Surrogate-model predictions

We ran ML-estimated HSE06 on C on O's site next to interstitial Na in α-Al2O3 (R-3c) (remark: shallow levels aren't counted) and found that its transition level (7+/5+) above Ev is 0.66 eV.
We ran ML-predicted HSE06 on the Li–Hf complex (Liᵢ–Hfᵢ) in monoclinic HfO₂ and found that its pair binding energy for (Hfᵢ-Liᵢ)⁻ from Hfᵢ⁻ + Liᵢ⁰ (isolated defects minus complex) is 0.92 eV.
When the N–Al complex (Nᵢ–Al_Si) in 4H-SiC is calculated with surrogate HSE06 (remark: shallow levels aren't counted), the double donor level (2+/+) above Ev is 0.15 eV.
When the Mn–Mn complex (Mnᵢ–Mnᵢ) in Si-I is calculated with ML-estimated HSE06, the pair binding energy for neutral pair from neutral constituents (isolated defects minus complex) is 1.13 eV.
We ran ML-predicted HSE06 on the N–Si complex (Nᵢ–Si_Ga) in monoclinic Ga₂O₃ (remark: shallow levels aren't counted) and found that its donor level (+/0) above Ev is 2.27 eV.